SrZr2O5 [P63], (11-20) surface
functional: an ML model of the study of adsorption in HSE06 (starting from r2SCAN's structures)
ΔE_ads(H2O) at the HSE06 level: -1.0 eV

(100) Sc3Cu42Pd14C11 surface [P4/nmm]
functional: an ML model of the study of adsorption in HSE06 (starting from r2SCAN's structures)
ΔE_ads(CO) at the HSE06 level: -1.5 eV

(100) Nb3CuPtSe3 surface [Pnma]
functional: ML-RPBE
RPBE adsorption energy of OOH: 3.8 eV

(011) LaHf15In6Au3 surface [Pmmn]
functional: ML-RPBE
E_ads(H) from RPBE: -0.9 eV

(100) BaMgRhAl2 surface [P4/mmm]
functional: ML-DFT-r2SCAN
ΔE_S* (r2SCAN): -2.8 eV

Ba7MgAl9GaAg5 [Imm2], (001) surface
functional: an ML model of the study of adsorption in HSE06+D4 (starting from r2SCAN's structures)
HSE06+D4 adsorption energy of hydrogen: -0.4 eV

(11-20) Hf2SmC surface [P63/mmc]
functional: ML-RPBE
E_ads(O) from RPBE: -3.3 eV

Mg5CdO6 [C2/m], (001) surface
functional: ML-DFT-r2SCAN
adsorption energy of H2O calculated with the r²SCAN functional: -0.9 eV